Properties predicted by machine learning for real and hypothetical materials

ML-r²SCAN predicts that Nb6VRh (I4/mmm) has a theoretical density of 8.71 g/cc.